* SrSnSb$_{2}$ in I4/mcm, tetragonal, (101) slab: ML-r²SCAN+rVV10 specific surface energy 0.61 J/m²